Rough figures, taken from calculations and perturbed at random

4H-carborundum, diffusion of the Se(Si)-V(Si) complex, charge state +1, unpaired electrons: 1 by approximate DFT-r2SCAN -> Em in the (0 0 1) plane 6.15 eV
rutile titanium(IV) oxide, diffusion of the Ge(Ti)-V(Ti) complex, charge state -4 by approximate DFT-HSE06 -> migration energy along [0 0 1] 1.54 eV
bixbyite scandium sesquioxide, migration of the Al interstitial, charge state +3 by approximate DFT-r2SCAN -> energy barrier for three-dimensional migration 1.73 eV
Ge (germanium), migration of the Na interstitial, charge state +1 by approximate DFT-r2SCAN -> energy barrier for three-dimensional migration 1 eV
hcp cobalt metal, diffusion of the Mn(Co)-V(Co) complex by approximate DFT-r2SCAN -> energy barrier for three-dimensional migration 0.15 eV
zircon-type hafnium(IV) silicate, migration of the F interstitial, charge state -1 by approximate DFT-HSE06 -> migration energy along [0 0 1] 0.44 eV
zircon-type ZrSiO4, migration of the Mn interstitial, charge state +3, unpaired electrons: 4 by approximate DFT-r2SCAN -> migration energy along [0 0 1] 0.61 eV
Si (elemental silicon), diffusion of the Se(Si)-V(Si) complex, charge state +1, unpaired electrons: 1 by approximate DFT-HSE06 (remark: The lowest form's or the saddle's largest moves, in the smaller cell and then in HSE06, add up to over 0.8 Å, so HSE06's value is less sure) -> energy barrier for three-dimensional migration 2.26 eV